# ML estimates for materials that may not exist

crystal & theory & remark & Φm,eff [eV] \\
\hline
Ti3Mg on amorphous HfO2 & ML-DFT-r2SCAN & a learned potential made the glass; this method failed a lab check & 3.39 \\
crystalline Zr3AlC4 deposited on a-Al2O3, interfacial oxygen 7 nm⁻² & ML-DFT-r2SCAN & a learned potential made the glass; this method failed a lab check & 4.30 \\
crystalline PtC deposited on a-ZrO2, interfacial oxygen 4.5 nm⁻² & ML-DFT-r2SCAN & a learned potential made the glass; this method failed a lab check & 4.76 \\
CuZr on amorphous ZrO2 & ML-DFT-r2SCAN & a learned potential made the glass; this method failed a lab check & 3.72 \\
largely disordered IrSc deposited on a-HfSiO4 & ML-DFT-r2SCAN & a learned potential made the glass; this method failed a lab check & 3.89 \\
MoNb deposited on a-HfO2 & ML-DFT-r2SCAN & a learned potential made the glass; this method failed a lab check & 3.78 \\
MgSi3 on amorphous Al2O3 & ML-DFT-r2SCAN & a learned potential made the glass; this method failed a lab check & 3.57 \\
crystalline HfZrN2 deposited on a-ZrO2 & ML-DFT-r2SCAN & a learned potential made the glass; this method failed a lab check & 3.63 \\
Pt3Tl deposited on a-HfO2 & ML-DFT-r2SCAN & a learned potential made the glass; this method failed a lab check & 4.66 \\
Ba3Zr deposited on a-ZrO2, interfacial oxygen 2 nm⁻² & ML-DFT-r2SCAN & a learned potential made the glass; this method failed a lab check & 3.46 \\
crystalline OsSn deposited on a-HfO2 & ML-DFT-r2SCAN & a learned potential made the glass; this method failed a lab check & 4.37 \\
Ti3Sr deposited on a-HfO2, interfacial oxygen 4.5 nm⁻² & ML-DFT-r2SCAN & a learned potential made the glass; this method failed a lab check & 3.29 \\
crystalline Mo3TaC4 deposited on a-ZrO2 & ML-DFT-r2SCAN & a learned potential made the glass; this method failed a lab check & 4.14 \\
largely disordered CrMo on amorphous ZrO2 with 4.5 O/nm² between them & ML-DFT-r2SCAN & a learned potential made the glass; this method failed a lab check & 4.11 \\
IrV deposited on a-HfO2 & ML-DFT-r2SCAN & a learned potential made the glass; this method failed a lab check & 4.17 \\
largely disordered NiTi deposited on a-ZrO2, interfacial oxygen 7 nm⁻² & ML-DFT-r2SCAN & a learned potential made the glass; this method failed a lab check & 3.77 \\
crystalline Hf3WC4 deposited on a-HfSiO4, interfacial oxygen 4.5 nm⁻² & ML-DFT-r2SCAN & a learned potential made the glass; this method failed a lab check & 4.03 \\
SrTa on amorphous HfO2 with 4.5 O/nm² between them & ML-DFT-r2SCAN & a learned potential made the glass; this method failed a lab check & 3.27 \\
ReSi deposited on a-HfO2 & ML-DFT-r2SCAN & a learned potential made the glass; this method failed a lab check & 3.94 \\
crystalline MoTiC2 on amorphous ZrO2 & ML-DFT-r2SCAN & a learned potential made the glass; this method failed a lab check & 4.19 \\
AuTi on amorphous ZrO2 with 2 O/nm² between them & ML-DFT-r2SCAN & a learned potential made the glass; this method failed a lab check & 3.85 \\
AlCr on amorphous Al2O3 & ML-DFT-r2SCAN & a learned potential made the glass; this method failed a lab check & 3.64 \\
AuBa deposited on a-HfSiO4 & ML-DFT-r2SCAN & a learned potential made the glass; this method failed a lab check & 3.64 \\
crystalline Ir3Ru on amorphous HfO2 with 4.5 O/nm² between them & ML-DFT-r2SCAN & a learned potential made the glass; this method failed a lab check & 5.56 \\